Estimates for ideal, clean interfaces

estimated r²SCAN+rVV10 run on BaTiO3(110) (P4mm)/BAs(110) (F-43m) interface finished: interfacial work of separation = 1.52 J/m²
estimated r²SCAN+rVV10 run on Pbcn W2C(010) on I41/amd WB(001) finished: interfacial work of separation = 5.12 J/m²
estimated r²SCAN+rVV10 run on Na(110)/YB-ended YB2(11−21) interface (remark: this method has passed no lab check, and failed one on pairs that react) finished: interfacial work of separation = 0.94 J/m²
estimated r²SCAN+rVV10 run on I4/mcm Mo5Ge3(100) on P3221 SiO2(01-11) (remark: this method failed a lab check: work of separation) finished: interfacial work of separation = 1.68 J/m²
estimated r²SCAN+rVV10 run on Os(0001) on Ti-ended Ti2AlC(0001) (211 MAX structure) (remark: this method has passed no lab check, and failed one on pairs that react) finished: interfacial work of separation = 5.77 J/m²
estimated r²SCAN+rVV10 run on P21/m MoTe2(001) on I4/m Ti5Te4(100) finished: interfacial work of separation = 0.21 J/m²
estimated r²SCAN+rVV10 run on LaRh(010) (Cmcm)/SrGa4(101) (I4/mmm) interface finished: interfacial work of separation = 2.03 J/m²
estimated r²SCAN+rVV10 run on NbPd3(001) (I4/mmm)/Co2MnGa(100) (Fm-3m) interface finished: interfacial work of separation = 5.62 J/m²
estimated r²SCAN+rVV10 run on Fm-3m Ir(100) on Pm-3m RuAl(100) finished: interfacial work of separation = 5.65 J/m²
estimated r²SCAN+rVV10 run on Fd-3m ZrW2(110) on P4/nmm WO3(001) (remark: this method failed a lab check: work of separation) finished: interfacial work of separation = 2.58 J/m²
estimated r²SCAN+rVV10 run on NbIr(100) (P4/mmm)/YSi2(001) (I41/amd) interface finished: interfacial work of separation = 4.67 J/m²
estimated r²SCAN+rVV10 run on CsF(100) (Fm-3m)/GeO2(110) (P42/mnm) interface finished: interfacial work of separation = 0.46 J/m²
estimated r²SCAN+rVV10 run on SrHfO3(010) (Pnma)/CsH(100) (Fm-3m) interface finished: interfacial work of separation = 0.67 J/m²
estimated r²SCAN+rVV10 run on MnAs(10-10) (P63/mmc)/LaGaO3(100) (Pnma) interface (remark: this method failed a lab check: work of separation) finished: interfacial work of separation = 1.18 J/m²
estimated r²SCAN+rVV10 run on YP(100) (Fm-3m)/Co2MnSi(110) (Fm-3m) interface finished: interfacial work of separation = 1.95 J/m²
estimated r²SCAN+rVV10 run on TaP(103) (I41md)/Ba3SnO(100) (Pm-3m) interface finished: interfacial work of separation = 1.75 J/m²
estimated r²SCAN+rVV10 run on NdHg(111) (Pm-3m)/Si(100) (Fd-3m) interface (remark: this method failed a lab check: work of separation) finished: interfacial work of separation = 2.53 J/m²
estimated r²SCAN+rVV10 run on Pnma PdGe(101) on I4/m Nb4N5(100) finished: interfacial work of separation = 1.83 J/m²
estimated r²SCAN+rVV10 run on P-3m1 Sc2C(01-11) on Pnma Sr2Si(001) (remark: this method failed a lab check: work of separation) finished: interfacial work of separation = 1.11 J/m²
estimated r²SCAN+rVV10 run on TaC(100) (Fm-3m)/TaO2(100) (P42/mnm) interface finished: interfacial work of separation = 0.91 J/m²
estimated r²SCAN+rVV10 run on Ce(001)/TiSi(210) interface (remark: this method has passed no lab check, and failed one on pairs that react) finished: interfacial work of separation = 2.37 J/m²
estimated r²SCAN+rVV10 run on SrF2(111) (Fm-3m)/Cs2GeF6(111) (Fm-3m) interface finished: interfacial work of separation = 0.21 J/m²
estimated r²SCAN+rVV10 run on GaSe(0001) (P-6m2)/SeO2(100) (P42/mbc) interface finished: interfacial work of separation = 0.18 J/m²
estimated r²SCAN+rVV10 run on Ni3P(110) (I-4)/BaMoO3(100) (Pm-3m) interface finished: interfacial work of separation = 1.82 J/m²